This document contains no calculations or measurements, only machine-learned estimates of what each named method would give. Some random noise has been added.

If ML-predicted HSE06 is used for the vacancy-dopant cluster AlP2V in Ge (Fd-3m), the resulting total binding energy (energy released on assembling the neutral cluster from isolated neutral defects) is 3.3 eV.
For an interstitial Cl atom with one vanadium atom in an interstitial position as its nearest neighbour in Si (Fd-3m), we find the ML-predicted HSE06 pair binding energy (energy of the isolated neutral defects minus that of the neutral pair) to be 0.39 eV.
Note that the ML-predicted HSE06 pair binding energy (energy of the isolated neutral defects minus that of the neutral pair) for SiGe, ordered as zinc blende (the real alloy is random) with one Ca atom in place of a host Ge atom sitting right next to the Fe_Si substitutional defect is 1.7 eV.
With ML-predicted HSE06, the trapping energy (energy released when the neutral cluster binds one more neutral interstitial) for Cl at an interstitial site added to a monovacancy with two Sb substituted in its first shell in silicon is 3.5 eV.
Here the defect-defect binding energy for substitutional Ba on the Si site and H at a site normally held by Ge side by side in SiGe, ordered as zinc blende (the real alloy is random) (remark: all defects neutral) is given by ML-predicted HSE06 as 3.25 eV.
Question: For the first-neighbour pair formed by the Nb_i defect and Au at an interstitial site in Ge (Fd-3m), what is the pair binding energy (energy of the isolated neutral defects minus that of the neutral pair) in ML-predicted HSE06? Answer: about 1.37 eV.
Method: ML-predicted HSE06; property: binding energy (energy released when two neutral defects form a neutral pair); structure: the nearest-neighbour pair of one Zr atom in place of a host Ge atom and Mn substituting for Si in SiGe, ordered as zinc blende (the real alloy is random); value: about 1.76 eV.
The ML-predicted HSE06 number for the neutral complex binding energy of the first-neighbour pair formed by Na at an interstitial site and Ba substituting for Ge in SiGe, ordered as zinc blende (the real alloy is random) is 2.05 eV.
Density functional theory with ML-predicted HSE06 puts the defect-pair binding energy (all species neutral, positive for attraction) for Mn on a host lattice site in the first coordination shell of interstitial Mn in Si (Fd-3m) at about 2.3 eV.
Based on ML-predicted HSE06, the binding energy (energy released when two neutral defects form a neutral pair) for Ba on the Ge sublattice in the first coordination shell of Al at an interstitial site in germanium is estimated at 2.5 eV.
As for Sb at a site normally held by Si immediately neighbouring substitutional Zn on the Si site in SiGe, the pair binding strength (energy by which the neutral pair lies below its separate neutral constituents) with ML-predicted HSE06 comes out at 1.68 eV.
Property: pairing energy (isolated neutral defects minus neutral pair, positive if bound); system: Si (Fd-3m) with Br substituting for Si sitting right next to the Hf_i defect; ML-predicted HSE06 value: about 2.6 eV.
For the N4V complex in Ge after capturing a single N interstitial, the ML-predicted HSE06 interstitial binding energy (relative to the existing neutral cluster and a distant neutral interstitial, positive if bound) is about 2.43 eV.
The ML-predicted HSE06 pair binding energy (energy of the isolated neutral defects minus that of the neutral pair) for a defect pair in silicon with a single Fe interstitial next to one Zr atom in an interstitial position is 1.52 eV.
The value we adopt for the ML-predicted HSE06 defect-pair binding energy (all species neutral, positive for attraction) of one N atom in an interstitial position paired with one Cr atom in place of a host Si atom at nearest-neighbour distance in SiGe (F-43m) is 2.3 eV.
If ML-predicted HSE06 is used for an extra Cu atom between lattice sites added to a dopant-vacancy complex of composition SeV in Ge (Fd-3m) (remark: all defects neutral), the resulting interstitial-to-cluster binding energy is 3.3 eV.
As for one Pt atom in an interstitial position directly beside Be at a site normally held by Ge in SiGe, ordered as zinc blende (the real alloy is random) (remark: all defects neutral), the defect-pair binding energy with ML-predicted HSE06 comes out at about 1.5 eV.
